Properties predicted by machine learning for possibly hypothetical materials (not simulated directly).

InAl3N4 (Cm), Co on In's site; an ML model of the study of a defect (r2SCAN, against HSE06's band edges, with one trapped carrier's self-interaction removed) (remark: further charges may be stable); defect's formation energy in mid-gap, under the growth that favours it 1.20 eV
MgCl2O8 (C2/c), Li on Mg's site, in the growth that favours it most; ML-r2SCAN with HSE06 band edges (remark: further charges may be stable); formation energy with Fermi level in mid gap -0.91 eV
Ca3In2Si3O12 (Ia-3d), Sn on In's site, in the growth that favours it most; ML-r2SCAN with HSE06 band edges (remark: further charges may be stable); formation energy with Fermi level in mid gap -0.64 eV
InP (P6_3mc), P_In, in the growth that favours it most; ML-r2SCAN with HSE06 band edges (remark: further charges may be stable); formation energy with Fermi level in mid gap 1.68 eV
CuAlP2Se6 (R3), Cl_Se, in the growth that favours it most; ML-r2SCAN+rVV10 with HSE06 band edges (remark: further charges may be stable); formation energy with Fermi level in mid gap 1.11 eV
Si7Se12S2 (I-4), F_Se; an ML model of the study of a defect (r2SCAN+rVV10, against HSE06's band edges) (remark: further charges may be stable); defect's formation energy in mid-gap, under the growth that favours it 1.73 eV
Ba7NbSi4O17F (Pc), O_F, in the growth that favours it most; ML-r2SCAN with HSE06 band edges (remark: further charges may be stable); formation energy with Fermi level in mid gap 0.00 eV
Zn3Mo2O9 (P2_1/m), H_i; an ML model of the study of a defect (r2SCAN, against HSE06's band edges) (remark: further charges may be stable); defect's formation energy in mid-gap, under the growth that favours it 0.54 eV
AlSe (P6_3/mmc), H_i; an ML model of the study of a defect (r2SCAN+rVV10, against HSE06's band edges) (remark: further charges may be stable); defect's formation energy in mid-gap, under the growth that favours it 1.48 eV
BaSrO2 (R-3m), V_O, in the growth that favours it most; ML-r2SCAN with HSE06 band edges (remark: further charges may be stable); formation energy with Fermi level in mid gap -1.20 eV
CaIn2O4 (Fd-3m), Pm on Ca's site, in the growth that favours it most; ML-r2SCAN with HSE06 band edges (remark: further charges may be stable); formation energy with Fermi level in mid gap -0.94 eV
RbAgSe4 (P2_12_12_1), As_Se, in the growth that favours it most; ML-r2SCAN+rVV10 with HSE06 band edges (remark: further charges may be stable); formation energy with Fermi level in mid gap 0.91 eV
CdP2O6 (P212121), S on P's site, in the growth that favours it most; ML-r2SCAN+rVV10 with HSE06 band edges (remark: further charges may be stable); formation energy with Fermi level in mid gap 1.52 eV
InTa3O9 (P21/m), Cl on O's site; an ML model of the study of a defect (r2SCAN, against HSE06's band edges) (remark: further charges may be stable); defect's formation energy in mid-gap, under the growth that favours it 0.45 eV
PbTi3O7 (P2_1/m), Ag_Pb, in the growth that favours it most; ML-r2SCAN with HSE06 band edges (remark: further charges may be stable); formation energy with Fermi level in mid gap 0.52 eV
Cs2PbO2 (P-1), Tl_Pb; an ML model of the study of a defect (r2SCAN+rVV10, against HSE06's band edges, with one trapped carrier's self-interaction removed) (remark: further charges may be stable); defect's formation energy in mid-gap, under the growth that favours it 0.32 eV
Cu2Al2TeS3 (C2), interstitial O; an ML model of the study of a defect (r2SCAN, against HSE06's band edges) (remark: further charges may be stable); defect's formation energy in mid-gap, under the growth that favours it 2.55 eV
Ca5ZnO6 (C2/m), Pm_Zn, in the growth that favours it most; ML-r2SCAN with HSE06 band edges (remark: further charges may be stable); formation energy with Fermi level in mid gap -0.16 eV
CaGaNiNO2 (Cmc2_1), H_i; an ML model of the study of a defect (r2SCAN, against HSE06's band edges) (remark: further charges may be stable); defect's formation energy in mid-gap, under the growth that favours it 0.95 eV
CdInPS (I212121), Li on Cd's site, in the growth that favours it most; ML-r2SCAN with HSE06 band edges (remark: further charges may be stable); formation energy with Fermi level in mid gap 0.74 eV
Sc4C3 (I-43d), P_i, in the growth that favours it most; ML-r2SCAN with HSE06 band edges (remark: further charges may be stable); formation energy with Fermi level in mid gap 3.92 eV
AsTeF (P2_1/m), Te_F, in the growth that favours it most; ML-r2SCAN+rVV10 with HSE06 band edges (remark: further charges may be stable); formation energy with Fermi level in mid gap 1.06 eV
Cu2HgSiSe3S (Cm), N on Se's site, in the growth that favours it most; ML-r2SCAN with HSE06 band edges (remark: further charges may be stable); formation energy with Fermi level in mid gap 2.97 eV
Li3SbO4 (P2/c), Ti_Sb, in the growth that favours it most; ML-r2SCAN with HSE06 band edges (remark: further charges may be stable); formation energy with Fermi level in mid gap 0.51 eV